# Approximate values from a learned model for possibly hypothetical materials (not simulated directly)

Fe3Co2Ga3 [P4/mmm], (102) surface by ML-r2SCAN -> vacuum work function 4.57 eV
Y2MnGe3 [P63/mmc], (0001) surface by ML-r2SCAN -> vacuum work function 3.58 eV